These calculated values have been blurred a little, so none is exact

compound	symmetry	case	functional	remark	result
monoclinic ZrO2	-	one Ge atom in place of a host Zr atom directly beside substitutional Cl on the O site	approximate HSE06	-	binding energy (positive if they attract) (between neutral defects) 2.35 eV
4H-SiC	-	Be at a Si site paired with a Ge_Si substitution	approximate HSE06	-	thermodynamic 0/-1 level above the valence band 0.24 eV
GaN	P63mc	interstitial In diffusion, wurtzite, charge +3	approximate r2SCAN	In r2SCAN a form with the displaced host atom further from the guest, or the host further rearranged, lies up to 0.3 eV below the lowest compact form	energy barrier for diffusion (excluding formation) (within the (0 0 1) plane) 0.71 eV
silicon	-	Pt at a Si site paired with a V_Si vacancy	approximate HSE06	the host may rearrange around v_Si(-2)	binding energy at E_F = the conduction band's bottom 4.14 eV
sapphire (Al2O3)	-	C on O's site next to N on O's site	approximate HSE06	C_O–N_O(+5) may not be converged; C_O(+4) may not be converged	binding energy (positive if they attract) (C_O(+4) + N_O(+1) → C_O–N_O(+5)) 3.27 eV
Ga2O3	-	Ti interstitial with charge +2, β-phase	approximate r2SCAN	In r2SCAN a form with the displaced host atom further from the guest, or the host further rearranged, lies up to 0.2 eV below the lowest compact form; In r2SCAN, at the highest saddle, a mostly filled level lies 0.21 eV above the host's conduction edge, so with that method's gap the defect may not hold this charge there; The program warned of excitonic_instability at the lowest form or on the highest hop, so an electronic state may not be the lowest; At the highest saddle the closed shell isn't the lowest electronic state	migration barrier (along [0 0 1]) 1.76 eV
2H-AlN	-	first-neighbour pair formed by Hf on the Al sublattice and a vacancy on the N sublattice	approximate HSE06	-	fixed-charge binding energy for Hf_Al(0) + v_N(-2) → Hf_Al–v_N(-2) 3.19 eV
alpha-quartz SiO2	P3221	Ge in place of one Si atom paired with substitutional N on the O sublattice	approximate HSE06	-	binding energy with the Fermi level at mid-gap 0.58 eV
zircon-type HfSiO4	-	F_O-La_Hf complex	approximate HSE06	-	binding energy for E_F pinned at mid-gap 0.27 eV
cubic BN	-	substitutional In on the B sublattice diffusing with a B vacancy in the -3 charge state	approximate HSE06	-	kinetic barrier to long-range diffusion (in all three dimensions) 3.7 eV
monoclinic HfO2	-	Al on Hf's site next to Si on Hf's site	approximate HSE06	the host may rearrange around Al_Hf–Si_Hf(+1); the host may rearrange around Al_Hf–Si_Hf(+2)	ε(+2/+1) above the valence band maximum 0.52 eV
SiGe	F-43m	interstitially diffusing Sn with charge 0, ordered zinc-blende	approximate r2SCAN	-	migration energy (in all three dimensions) 1.69 eV
bcc Nb	-	Ta_Nb–V_Nb pair	approximate r2SCAN	-	migration barrier (in all three dimensions) 0.24 eV
bulk 2H-MoS2	-	interstitially diffusing Ar carrying total charge 0	approximate r2SCAN	r2SCAN's barrier changed by -0.35 eV from the smaller supercell to the larger, so it may not be converged in the cell's size	hopping barrier for long-range diffusion (within the (0 0 1) plane) 1.33 eV
rock-salt MgO	-	Sc at a site normally held by Mg in the first coordination shell of a single Na atom replacing Mg	approximate HSE06	at or just beyond a band edge in HSE06	distance of the 0/-1 level below the conduction band -0.28 eV
Hf0.5Zr0.5O2 in hafnia's polar orthorhombic form, with Hf and Zr in alternate (001) planes	-	Cu interstitial, q = +1	approximate r2SCAN	-	diffusion barrier (along [1 0 0]) 1.22 eV
Ge	-	Zn(i) with charge +2, diamond-cubic	approximate HSE06	-	hopping barrier for long-range diffusion (in all three dimensions) 0.22 eV
rhombohedral LaAlO3	-	complex of a vacant aluminum site and a vacancy on the oxygen site	approximate HSE06	-	binding energy, neutral complex from neutral partners 6.43 eV
bixbyite Y2O3	-	first-neighbour pair formed by a single Ge atom replacing Y and Al on the Y sublattice	approximate HSE06	some electrons of Al_Y–Ge_Y(-3) may be the host's own	E(-1/-3) − E_VBM 4.96 eV
rutile GeO2	P42/mnm	empty O lattice site directly beside a single O vacancy	approximate HSE06	-	+1/0 thermodynamic level below the CBM 0.22 eV
3C-GaP	-	Te-on-P substitution paired with substitutional Si on the Ga site at nearest-neighbour distance	approximate HSE06	-	binding energy at E_F = the conduction band's bottom 1.06 eV